Machine-learning estimates, not calculations

We ran surrogate r²SCAN+rVV10 on P-6m2 NbN(10-10) on Pm-3m KMnF3(100) (remark: this method failed a lab check: work of separation) and found that its work of interfacial separation is 1.46 J m⁻².
When BiTaO₄ (010) (Pnna) covered by NaNO₃ (101̄1) (R3̄c) is calculated with surrogate r²SCAN+rVV10, the work of interfacial separation is 0.45 J m⁻².
When Fe₄N (100) (Pm3̄m) covered by Mo₃B₂ (100) (P4/mbm) is calculated with surrogate r²SCAN+rVV10, the work of interfacial separation is 5.9 J m⁻².
When LaRh₂ (110) (Fd3̄m) covered by NbGa₃ (001) (I4/mmm) is calculated with surrogate r²SCAN+rVV10, the work of interfacial separation is 3.23 J m⁻².
We ran surrogate r²SCAN+rVV10 on Fe (110) on top of Al-terminated 312 MAX-type Ti₃AlC₂ (0001) (remark: this method has passed no lab check, and failed one on pairs that react) and found that its work of separation (WoS) is 3.8 J m⁻².
When NbGa₃ (001) (I4/mmm) covered by Co (101̄1) (P6₃/mmc) is calculated with surrogate r²SCAN+rVV10, the work of interfacial separation is 3.71 J m⁻².
When ZrS (001) (P4/nmm) covered by YAg (111) (Pm3̄m) is calculated with surrogate r²SCAN+rVV10, the work of interfacial separation is 1.23 J m⁻².
We ran surrogate r²SCAN+rVV10 on GaGeTe (0001) (R3̄m) covered by PdTe₂ (0001) (P3̄m1) (remark: this method failed a lab check: work of separation) and found that its work of interfacial separation is 0.36 J m⁻².
When Pm-3m BaZrO3(100) on Pnma YF3(010) is calculated with surrogate r²SCAN+rVV10, the work of interfacial separation is 0.66 J m⁻².
We ran surrogate r²SCAN+rVV10 on Fm-3m MgO(100) on Fm-3m CrN(100) and found that its work of interfacial separation is 3.11 J m⁻².
When PtGe (001) (Pnma) covered by Sb₂Te (0001) (P3̄m1) is calculated with surrogate r²SCAN+rVV10, the work of interfacial separation is 0.77 J m⁻².
When Cu₃VSe₄ (100) (P4̄3m) covered by SrO (100) (Fm3̄m) is calculated with surrogate r²SCAN+rVV10, the work of interfacial separation is 0.97 J m⁻².
When RbHoSe₂ (101̄4) (R3̄m) covered by SnSe (100) (Pnma) is calculated with surrogate r²SCAN+rVV10, the work of interfacial separation is 0.5 J m⁻².
We ran surrogate r²SCAN+rVV10 on ZrSi₂ (021) (Cmcm) covered by Ni (111) (Fm3̄m) and found that its work of interfacial separation is 3.65 J m⁻².
We ran surrogate r²SCAN+rVV10 on WSe₂ (0001) (P6₃/mmc) covered by MgAl₂Se₄ (0001) (R3̄m) and found that its work of interfacial separation is 0.25 J m⁻².
We ran surrogate r²SCAN+rVV10 on InSe (0001) (R3m) covered by CrB (010) (Cmcm) (remark: this method failed a lab check: work of separation) and found that its work of interfacial separation is 1.47 J m⁻².